Surrogate-model predictions for known or invented materials.

Crystal, Symmetry, Theory, "Mean ε2 over 800–2500 nm (interband only, no Drude term)"
Sc4Ru3Cu, P4/mmm, ML-r2SCAN meta-GGA, 33.3